Machine-learning estimates, not calculations

* I41md TaP(103) on P21/m TaS3(10-1): ML-r2SCAN+rVV10 work of separation 0.51 J/m²
* F-43m ZnSe(110) on Fm-3m PbSe(100): ML-r2SCAN+rVV10 work of separation 0.29 J/m²
* face-centered cubic Rh(111)/NaCl-type GdSb(100) interface: ML-r2SCAN+rVV10 work of separation 3.08 J/m²
* trigonal Ti2O(0001)/hexagonal YSi2(10-11) interface: ML-r2SCAN+rVV10 work of separation 3.42 J/m²
* rhombohedral As(0001)/rhombohedral NaNO3(0001) interface: ML-r2SCAN+rVV10 (remark: this method failed a lab check: work of separation) work of separation 0.2 J/m²
* hexagonal Nb2GaC(0001)/rhombohedral perovskite LaCuO3(11-20) interface: ML-r2SCAN+rVV10 work of separation 6.37 J/m²
* monoclinic TaAs2(20-1)/hexagonal MoP(0001) interface: ML-r2SCAN+rVV10 work of separation 4.17 J/m²
* V(110) on Y2Si2O7(111) (thortveitite structure): ML-r2SCAN+rVV10 (remark: this method failed a lab check: a work of adhesion's change between two substrates) work of separation 1.81 J/m²
* orthorhombic Ca2SnO4(101)/orthorhombic ScAlN2(110) [wurtzite (10-10)] interface: ML-r2SCAN+rVV10 work of separation 1.51 J/m²
* hexagonal TaB2(0001)/CaF2-type NiSi2(111) interface: ML-r2SCAN+rVV10 work of separation 3.95 J/m²
* Mo2N(100) covered by Pb(111): ML-r2SCAN+rVV10 (remark: this method has passed no lab check, and failed one on pairs that react) work of separation 1.73 J/m²
* matlockite-type NdOCl(001)/hexagonal CuAlO2(10-10) interface: ML-r2SCAN+rVV10 work of separation 0.31 J/m²
* B1 LaBi(100)/cubic PbTe(100) interface: ML-r2SCAN+rVV10 (remark: this method failed a lab check: work of separation) work of separation 1.06 J/m²
* A15 Nb3Au(110)/cubic ScAl3(110) interface: ML-r2SCAN+rVV10 work of separation 3.6 J/m²
* 3C-Ag(111)/rhombohedral MgAl2Se4(0001) interface: ML-r2SCAN+rVV10 (remark: this method failed a lab check: work of separation) work of separation 0.45 J/m²
* I4/mmm Pt2Si(112) on Pnma Cr3C2(101): ML-r2SCAN+rVV10 work of separation 3.49 J/m²
* cubic LaSb(100)/tetragonal Hf2Si(001) interface: ML-r2SCAN+rVV10 work of separation 2.21 J/m²
* distorted antiperovskite Ca3AsN(100)/α-CaF2(110) interface: ML-r2SCAN+rVV10 work of separation 1.27 J/m²
* orthorhombic Mo2C(101)/face-centered cubic Pb(111) interface: ML-r2SCAN+rVV10 work of separation 2.37 J/m²
* B2 PrHg(111)/α-GaF3(0001) interface: ML-r2SCAN+rVV10 (remark: this method failed a lab check: work of separation) work of separation 2.97 J/m²
* CsCl-type HoRh(110)/orthorhombic Ca2Si(100) interface: ML-r2SCAN+rVV10 (remark: this method failed a lab check: work of separation) work of separation 1.37 J/m²
* tetragonal TaRu(101)/fcc Cu(100) interface: ML-r2SCAN+rVV10 work of separation 4.02 J/m²
* Pnma IrGe(001) on C2/c Cu6Sn5(001): ML-r2SCAN+rVV10 work of separation 2.63 J/m²
* Cmcm YSi(001) on P63/mmc Zr(0001): ML-r2SCAN+rVV10 work of separation 2.74 J/m²